{"compound": "MgZn10Ga2", "space_group": "Fmmm, #69", "method": "ML-r2SCAN", "G-modulus [GPa]": 23.2}
{"compound": "Ca2CoW3", "space_group": "R-3m, #166", "method": "ML-r2SCAN", "G-modulus [GPa]": 47.3}